Estimates for ideal, clean interfaces

Task: estimate the ML-estimated r²SCAN+rVV10 result for a film of TaNi2(112) on Dy(0001).
Answer: interface separation energy 3.89 J m⁻²

Task: estimate the ML-estimated r²SCAN+rVV10 result for Pnma BiCuS2(001) on I-42d MgGeP2(001).
Answer: interface separation energy 0.92 J m⁻²

Q: What does ML-estimated r²SCAN+rVV10 give for a film of Co2MnSn(100) on Ho(0001)?
A: The interface separation energy is 3.88 J m⁻².

Task: estimate the ML-estimated r²SCAN+rVV10 result for Cmcm TiSi2(021) on Fm-3m Au(110).
Answer: interface separation energy 2.63 J m⁻²

Task: estimate the ML-estimated r²SCAN+rVV10 result for a film of Mo3B2(100) on Nb2Se(001).
Answer: interface separation energy 2.57 J m⁻²

Task: estimate the ML-estimated r²SCAN+rVV10 result for P63/mmc Ti2AlC(0001) on Pm-3n Nb3Ge(110).
Answer: interface separation energy 4.2 J m⁻²

Task: estimate the ML-estimated r²SCAN+rVV10 result for a film of SnO2(100) on Bi2Al4O9(100).
Answer: interface separation energy 0.48 J m⁻²

Task: estimate the ML-estimated r²SCAN+rVV10 result for a film of TmIn3(110) on TlBiTe2(10-14) (remark: this method failed a lab check: work of separation).
Answer: interface separation energy 1.23 J m⁻²

Task: estimate the ML-estimated r²SCAN+rVV10 result for a film of TiW(111) [bcc (111)] on CaHCl(001) (remark: this method failed a lab check: work of separation).
Answer: interface separation energy 0.64 J m⁻²

Task: estimate the ML-estimated r²SCAN+rVV10 result for a film of V3B2(201) on GaAs(100) (remark: this method failed a lab check: work of separation).
Answer: interface separation energy 2.71 J m⁻²

Task: estimate the ML-estimated r²SCAN+rVV10 result for a film of NbIr3(100) on Hf2Ge(112).
Answer: interface separation energy 4.96 J m⁻²

Task: estimate the ML-estimated r²SCAN+rVV10 result for a film of ZrW2(110) on Po(100).
Answer: interface separation energy 2.85 J m⁻²

Q: What does ML-estimated r²SCAN+rVV10 give for P63/mcm Ti5Si3(10-11) on Pnma SnSe(100) (remark: this method failed a lab check: work of separation)?
A: The interface separation energy is 2.19 J m⁻².

Task: estimate the ML-estimated r²SCAN+rVV10 result for a film of TaNi2(110) on YRh2(111).
Answer: interface separation energy 3.53 J m⁻²

Q: What does ML-estimated r²SCAN+rVV10 give for a film of LaGa2(10-12) on Ti3InN(100)?
A: The interface separation energy is 2.55 J m⁻².

Q: What does ML-estimated r²SCAN+rVV10 give for Pnma FeB(001) on Fm-3m CoSi2(110)?
A: The interface separation energy is 3.6 J m⁻².

Q: What does ML-estimated r²SCAN+rVV10 give for SrVO3(110) with a Ca(111) overlayer (remark: this method has passed no lab check, and failed one on pairs that react)?
A: The work of interfacial separation per unit area is 1.94 J m⁻².

Q: What does ML-estimated r²SCAN+rVV10 give for I4/mmm NbGa3(101) on Fm-3m Co2MnSi(211)?
A: The interface separation energy is 3.67 J m⁻².

Task: estimate the ML-estimated r²SCAN+rVV10 result for a film of Cu2SnTe3(010) on Ba2CaWO6(112) (remark: this method failed a lab check: work of separation).
Answer: interface separation energy 0.67 J m⁻²

Task: estimate the ML-estimated r²SCAN+rVV10 result for a film of ZrPtGe(001) on HfSi(001).
Answer: interface separation energy 3.34 J m⁻²

Q: What does ML-estimated r²SCAN+rVV10 give for a film of LaNi2(100) on Ti2O(0001)?
A: The interface separation energy is 3.74 J m⁻².

Task: estimate the ML-estimated r²SCAN+rVV10 result for I41/a AgTcO4(101) on Ibam Na3AgO2(011).
Answer: interface separation energy 0.94 J m⁻²

Q: What does ML-estimated r²SCAN+rVV10 give for a film of HfC(100) on SrTe(100) (remark: this method failed a lab check: work of separation)?
A: The interface separation energy is 0.56 J m⁻².

Q: What does ML-estimated r²SCAN+rVV10 give for a film of Ir3Si(110) on YPd3(110)?
A: The interface separation energy is 4.03 J m⁻².

Task: estimate the ML-estimated r²SCAN+rVV10 result for a film of Fe3Al(111) on TaSe3(001).
Answer: interface separation energy 2.13 J m⁻²

Task: estimate the ML-estimated r²SCAN+rVV10 result for a film of InAs(110) on RbLuO2(10-14).
Answer: interface separation energy 0.49 J m⁻²

Task: estimate the ML-estimated r²SCAN+rVV10 result for a film of hexagonal La(0001) on ThS2(011) (remark: this method failed a lab check: work of separation).
Answer: interface separation energy 1.66 J m⁻²

Task: estimate the ML-estimated r²SCAN+rVV10 result for a film of Ba2ZnO3(010) on rhombohedral GeTe(11-20).
Answer: interface separation energy 0.51 J m⁻²

Q: What does ML-estimated r²SCAN+rVV10 give for a film of CuAlTe2(110) on NaAlF4(010)?
A: The interface separation energy is 0.16 J m⁻².

Q: What does ML-estimated r²SCAN+rVV10 give for a film of LaS(100) on RuSb2(010) (remark: this method failed a lab check: work of separation)?
A: The interface separation energy is 1.47 J m⁻².

Task: estimate the ML-estimated r²SCAN+rVV10 result for a film of ZrB2(11-20) on NbAs(103).
Answer: interface separation energy 2.41 J m⁻²

Q: What does ML-estimated r²SCAN+rVV10 give for a film of YGe(001) on LaAsTe(001) (remark: this method failed a lab check: work of separation)?
A: The interface separation energy is 1.12 J m⁻².